Approximate values: calculated results with some random noise added.

Here the binding energy of the complex (neutral defects, positive means attraction) for Sn on In's site next to a vacancy of In in zinc-blende InP (F-43m) (remark: Sn_In–v_In(0) can rearrange into a lower defect; Sn_In–v_In can rearrange into a lower defect; v_In(0) can rearrange into a lower defect; the host may rearrange around v_In(0); v_In can rearrange into a lower defect) is given by approximate hybrid DFT (HSE06) as 1.09 eV.
The approximate DFT (r2SCAN) functional places the E(d = 5.87 Å) − E(nearest pair) for q = +2 (lowest found) for Si substituting for In paired with Si substituting for In (Si_In–Si_In) in CuAu-I ordered In0.5Ga0.5As (alloy in an ordered configuration) at -0.24 eV.
For reference, the approximate hybrid DFT (HSE06) binding energy of the complex (neutral defects, positive means attraction) for S on O's site next to S on O's site in beta-Ga2O3 (C2/m) is -0.36 eV.
Within the approximate r2SCAN with HSE06 band edges approximation, the Schottky barrier Φ_n for a NbB/AlAs(110) Schottky junction (remark: this method failed its lab check) takes the value 1.41 eV.
Note on sample 11 of silicon contacted by amorphous Ti0.50Si0.50 with the Si atom at site 1 of plane 2 (adjacent to 1 Ti and 4 Si) replaced by As: electron SBH shift with approximate HSE06+SOC is about -0.11 eV.
Using approximate hybrid DFT (HSE06), we find that the segregation energy from bulk Si0.5Ge0.5 for a substitutional Mg impurity (Ge or Si site) at the Si0.5Ge0.5-on-Si(110) interface (1.19×10¹⁴ cm⁻²) (remark: another sort of site lies lower; the alloy is an ordered stand-in) is 0.03 eV.
This section concerns a-Ti0.33(Si,Ge)0.67/Si0.5Ge0.5 (contact sample 3, dopant: P on Ge, plane 2, site 4, NN: 2 Ge, 2 Si), whose bulk-to-site segregation energy in approximate HSE06+SOC is about -0.47 eV.
What does approximate hybrid DFT (HSE06) give for the metastable transition level ε(−1/0) measured down from the CBM of Sn on Hf's site next to interstitial Li in monoclinic HfO2 (P21/c)? 1.62 eV.
For C on Al's site next to Ti on Al's site in alpha-Al2O3 (R-3c) (remark: C_Al–Ti_Al(-3) has rearranged away from the named sites), approximate DFT (r2SCAN) gives the metastable transition level ε(−3/−2) measured from the VBM as 5.5 eV.
The VBO (WSTe relative to MoSeTe) that approximate r2SCAN+rVV10 with HSE06 band edges assigns to MoSeTe on WSTe (remark: this method failed a lab check: barrier for holes) is 0.5 eV.
For the bulk-to-site segregation energy of Sn_Si in the film at the a-Ti0.62Si0.38/Si interface (sample 3, site 9, neighbors: 7 Ti, 2 Si), approximate r2SCAN (VASP, relaxed, spin orbit: False) yields about 0.69 eV.
Within approximate r2SCAN+rVV10 with HSE06 band edges, the CBO (Li2Se relative to Ga2O3) for the Li2Se(111)/rhombohedral Ga2O3(0001) interface comes to about 1.06 eV.
Density functional theory with approximate DFT (r2SCAN) puts the segregation energy from bulk Si0.75Ge0.25 for Mg in place of Ge or Si at the interface of Si on Si0.75Ge0.25(001) (1.66×10¹⁴ per cm²) (remark: the alloy is an ordered stand-in) at -0.02 eV.
Going by approximate DFT (r2SCAN), the segregation energy from bulk In0.5Ga0.5As for the N-on-As or N-on-P substitutional defect at the interface of In0.5Ga0.5As on (001) InP (0.72×10¹⁴ cm⁻²) should be -0.21 eV.
Property: binding energy of the complex ((Li_Al-Sc_Al) (q = +1) formed from Li_Al (q = +1) + Sc_Al (q = 0), positive means attraction); system: Li substituting for Al paired with Sc substituting for Al (Li_Al–Sc_Al) in AlN (aluminium nitride); approximate hybrid DFT (HSE06) value: about 0.19 eV.
Here the binding energy of the complex (neutral defects, positive means attraction) for Al substituting for Sc paired with N substituting for O (Al_Sc–N_O) in C-type scandium sesquioxide is given by approximate hybrid DFT (HSE06) as -0.22 eV.
